Estimated by a model fitted to DFT

Task: estimate the ML-predicted r2SCAN+rVV10 result for CoGa (110) [Pm-3m] deposited on ThIr<sub>5</sub> (11-21) [P6/mmm].
Answer: ideal work of separation 3.8 J/m²

Q: What does ML-predicted r2SCAN+rVV10 give for Ni<sub>2</sub>B (101) (CuAl2 structure) with an Ir (001) overlayer (remark: this method has passed no lab check, and failed one on pairs that react)?
A: The ideal work of separation is 4.94 J/m².

Q: What does ML-predicted r2SCAN+rVV10 give for Na (110) [Im-3m] deposited on In<sub>2</sub>Si<sub>2</sub>O<sub>7</sub> (010) [C2/m] (remark: this method failed a lab check: work of separation)?
A: The ideal work of separation is 2.32 J/m².

Q: What does ML-predicted r2SCAN+rVV10 give for TiC (100) [Fm-3m] deposited on RbNdS<sub>2</sub> (10-14) [R-3m] (remark: this method failed a lab check: work of separation)?
A: The ideal work of separation is 0.69 J/m².